## amorphous (Ta2O5)0.69(MgO)0.276(In2O3)0.034
ML-r²SCAN+rVV10 results
remark: a learned potential made the glass
E_form: -3.00 eV/atom

## InAs0.6875P0.3125/In0.25Ga0.75As0.5625Sb0.4375 interface, strained to Ge (110)
ML-HSE06 + spin-orbit coupling results
remark: this method failed a lab check
conduction band offset of In0.25Ga0.75As0.5625Sb0.4375 with respect to InAs0.6875P0.3125: 0.32 eV

## Au3Cu on top of Ga2AsP(001)
ML-r²SCAN results
specific interface energy γ_i: 0.63 J/m2

## (01-12) rhombohedral TaSnGe3Pd3Pt4 surface (No. 160)
ML-r²SCAN results
vacuum work function: 4.73 eV